Estimates for ideal, clean interfaces

We ran estimated r²SCAN+rVV10 on α-Al(100) on tetragonal AgAlS₂(101) (remark: this method failed a lab check: work of separation) and found that its work of interfacial separation is 1.3 J/m².
When cubic Pd₃Sn(111) on cubic RuSi(100) is calculated with estimated r²SCAN+rVV10 (remark: this method failed a lab check: work of separation), the work of interfacial separation is 3.1 J/m².
When tetragonal VNi₃(112) on hexagonal MoS₂(0001) is calculated with estimated r²SCAN+rVV10 (remark: this method failed a lab check: work of separation), the work of interfacial separation is 1.4 J/m².
We ran estimated r²SCAN+rVV10 on I4/mmm HfH2(101) on Pnma Cr3C2(100) and found that its work of interfacial separation is 3.4 J/m².
When orthorhombic Ta₅B₆(010) on CrB-type TaB(010) is calculated with estimated r²SCAN+rVV10, the work of interfacial separation is 7.9 J/m².
We ran estimated r²SCAN+rVV10 on P63/mmc Ti3SiC2(0001) on Fm-3m Be2C(111) (remark: this method failed a lab check: work of separation) and found that its work of interfacial separation is 4 J/m².
When I4/mcm Co2B(101) on I4/mmm In(101) is calculated with estimated r²SCAN+rVV10, the work of interfacial separation is 2.5 J/m².
We ran estimated r²SCAN+rVV10 on I41/amd WB(001) on Fm-3m Au(111) and found that its work of interfacial separation is 2.5 J/m².
When cubic BaMoO₃(100) on tetragonal Ti₂N(111) is calculated with estimated r²SCAN+rVV10, the work of interfacial separation is 4 J/m².
We ran estimated r²SCAN+rVV10 on Fm-3m PtSn2(110) on P63/mmc Ti2AlN(0001) and found that its work of interfacial separation is 3.3 J/m².
We ran estimated r²SCAN+rVV10 on P-3m1 Nd2O2S(0001) on Fm-3m HgF2(100) and found that its work of interfacial separation is 1.4 J/m².
We ran estimated r²SCAN+rVV10 on body-centered cubic Mo(100) on trigonal BaMg₂P₂(101̄1) (remark: this method failed a lab check: work of separation) and found that its work of interfacial separation is 1.6 J/m².
We ran estimated r²SCAN+rVV10 on cubic InAs(110) on orthorhombic Sc₂Te₃(001) and found that its work of interfacial separation is 1 J/m².
We ran estimated r²SCAN+rVV10 on C2/m TaTe2(20-1) on F-43m LuNiSb(110) (remark: this method failed a lab check: work of separation) and found that its work of interfacial separation is 1 J/m².
When P6/mmm TiB2(10-12) on Cmcm CaAg(111) is calculated with estimated r²SCAN+rVV10, the work of interfacial separation is 2.3 J/m².
When rhombohedral Ti₂O₃(112̄0) on cubic LaTe(100) is calculated with estimated r²SCAN+rVV10, the work of interfacial separation is 1.4 J/m².
When P-6m2 LiPd(10-10) on P42/mnm MgF2(100) is calculated with estimated r²SCAN+rVV10 (remark: this method failed a lab check: work of separation), the work of interfacial separation is 0.6 J/m².
When face-centered cubic Ag(110) on hexagonal LiPd(101̄0) is calculated with estimated r²SCAN+rVV10, the work of interfacial separation is 2.9 J/m².
When cubic LaPd₃(100) on face-centered cubic Pt(100) is calculated with estimated r²SCAN+rVV10, the work of interfacial separation is 4 J/m².
We ran estimated r²SCAN+rVV10 on hexagonal Ti(101̄0) on trigonal MgBr₂(0001) (remark: this method failed a lab check: work of separation) and found that its work of interfacial separation is 0.3 J/m².
When cubic HfN(100) on trigonal Sm₂O₂Se(011̄1) is calculated with estimated r²SCAN+rVV10 (remark: this method failed a lab check: work of separation), the work of interfacial separation is 1.7 J/m².
We ran estimated r²SCAN+rVV10 on orthorhombic Pb₂OClF(010) on cubic CsF(100) and found that its work of interfacial separation is 0.2 J/m².
We ran estimated r²SCAN+rVV10 on body-centered cubic K(100) on cubic ZrB₁₂(100) and found that its work of interfacial separation is 1.5 J/m².
When fluorite-type DyH₂(110) on hexagonal WC(101̄0) is calculated with estimated r²SCAN+rVV10, the work of interfacial separation is 2.6 J/m².
We ran estimated r²SCAN+rVV10 on orthorhombic TiGe₂(001) on palmierite-type Ba₃V₂O₈(0001) (remark: this method failed a lab check: work of separation) and found that its work of interfacial separation is 0.5 J/m².
We ran estimated r²SCAN+rVV10 on cubic TiN(100) on tetragonal Ti₂N(110) and found that its work of interfacial separation is 3.5 J/m².
When P63/mmc SrAgP(10-10) on Fm-3m GeTe(100) is calculated with estimated r²SCAN+rVV10, the work of interfacial separation is 0.7 J/m².
When trigonal HfSe₂(0001) on CrVO4-type InVO₄(010) is calculated with estimated r²SCAN+rVV10, the work of interfacial separation is 0.2 J/m².
We ran estimated r²SCAN+rVV10 on cubic LaRu₂(110) on cubic GaN(110) (remark: this method failed a lab check: work of separation) and found that its work of interfacial separation is 2.9 J/m².
When Cmcm TiSi2(021) on I41md TaAs(103) is calculated with estimated r²SCAN+rVV10, the work of interfacial separation is 2.9 J/m².
When R-3m RbHoS2(10-14) on Fddd RuAl2(001) is calculated with estimated r²SCAN+rVV10, the work of interfacial separation is 1 J/m².
When Pm-3m ScPt(110) on Fm-3m ScSb(100) is calculated with estimated r²SCAN+rVV10, the work of interfacial separation is 1.6 J/m².